A fitted model's guesses for real and hypothetical materials:

When the junction between Ga₀.₈₇₅Al₀.₁₂₅As and Ge₀.₀₆₂₅Si₀.₉₃₇₅ on Ge(001) is calculated with ML-HSE06 + SOC (remark: this method failed a lab check), the barrier height for holes going from Al₀.₁₂₅Ga₀.₈₇₅As to Si₀.₉₃₇₅Ge₀.₀₆₂₅ is -0.03 eV.
We ran ML-HSE06 + SOC on In0.3125Ga0.6875P0.4375Sb0.5625/AlAs on InP(110) (remark: this method failed a lab check) and found that its barrier height for holes going from In₀.₃₁₂₅Ga₀.₆₈₇₅P₀.₄₃₇₅Sb₀.₅₆₂₅ to AlAs is 0.85 eV.
When the junction between MgTe₀.₂₅Se₀.₇₅ and InP₀.₅₆₂₅As₀.₄₃₇₅ on InAs(001) is calculated with ML-HSE06 + SOC (remark: this method failed a lab check), the barrier height for holes going from MgSe₀.₇₅Te₀.₂₅ to InAs₀.₄₃₇₅P₀.₅₆₂₅ is -1.02 eV.
When the junction between In₀.₁₈₇₅Ga₀.₈₁₂₅As₀.₆₈₇₅Sb₀.₃₁₂₅ and Al₀.₉₃₇₅Ga₀.₀₆₂₅As₀.₄₃₇₅Sb₀.₅₆₂₅ on In₀.₆₈₇₅Al₀.₃₁₂₅Sb(001) is calculated with ML-HSE06 + SOC (remark: this method failed a lab check), the barrier height for holes going from In₀.₁₈₇₅Ga₀.₈₁₂₅As₀.₆₈₇₅Sb₀.₃₁₂₅ to Al₀.₉₃₇₅Ga₀.₀₆₂₅As₀.₄₃₇₅Sb₀.₅₆₂₅ is 0.36 eV.
When the junction between Ge₀.₅₆₂₅Si₀.₄₃₇₅ and Ge₀.₉₃₇₅Si₀.₀₆₂₅ on Ge(110) is calculated with ML-HSE06 + SOC (remark: this method failed a lab check), the barrier height for holes going from Si₀.₄₃₇₅Ge₀.₅₆₂₅ to Si₀.₀₆₂₅Ge₀.₉₃₇₅ is -0.23 eV.
We ran ML-HSE06 + SOC on the junction between AlSb₀.₁₂₅As₀.₈₇₅ and Al₀.₁₈₇₅Ga₀.₈₁₂₅As₀.₃₇₅P₀.₆₂₅ on GaAs(001) (remark: this method failed a lab check) and found that its barrier height for holes going from AlAs₀.₈₇₅Sb₀.₁₂₅ to Al₀.₁₈₇₅Ga₀.₈₁₂₅As₀.₃₇₅P₀.₆₂₅ is 0.01 eV.
We ran ML-HSE06 + SOC on GaP0.25Sb0.75/AlAs0.25P0.75 on GaSb(001) (remark: this method failed a lab check) and found that its barrier height for holes going from GaP₀.₂₅Sb₀.₇₅ to AlAs₀.₂₅P₀.₇₅ is 0.86 eV.
We ran ML-HSE06 + SOC on the junction between Ga₀.₅In₀.₅As and In₀.₄₃₇₅Ga₀.₅₆₂₅As₀.₇₅P₀.₂₅ on InP(110) (remark: this method failed a lab check) and found that its barrier height for holes going from In₀.₅Ga₀.₅As to In₀.₄₃₇₅Ga₀.₅₆₂₅As₀.₇₅P₀.₂₅ is 0.05 eV.
We ran ML-HSE06 + SOC on the junction between In₀.₀₆₂₅Al₀.₉₃₇₅As₀.₅P₀.₅ and In₀.₃₁₂₅Al₀.₆₈₇₅As₀.₄₃₇₅P₀.₅₆₂₅ on Si(001) (remark: this method failed a lab check) and found that its barrier height for holes going from In₀.₀₆₂₅Al₀.₉₃₇₅As₀.₅P₀.₅ to In₀.₃₁₂₅Al₀.₆₈₇₅As₀.₄₃₇₅P₀.₅₆₂₅ is -0.19 eV.
We ran ML-HSE06 + SOC on InAs0.375P0.625/In0.6875Al0.125Ga0.1875As on GaSb(001) (remark: this method failed a lab check) and found that its barrier height for holes going from InAs₀.₃₇₅P₀.₆₂₅ to In₀.₆₈₇₅Al₀.₁₂₅Ga₀.₁₈₇₅As is -0.17 eV.
We ran ML-HSE06 + SOC on Zn0.375Cd0.625Se/In0.4375Al0.5625As on In0.375Al0.625As(001) (remark: this method failed a lab check) and found that its barrier height for holes going from Zn₀.₃₇₅Cd₀.₆₂₅Se to In₀.₄₃₇₅Al₀.₅₆₂₅As is -0.53 eV.
When the junction between In₀.₅Al₀.₅As₀.₃₁₂₅Sb₀.₆₈₇₅ and GaAs on GaP(110) is calculated with ML-HSE06 + SOC (remark: this method failed a lab check), the barrier height for holes going from In₀.₅Al₀.₅As₀.₃₁₂₅Sb₀.₆₈₇₅ to GaAs is 0.89 eV.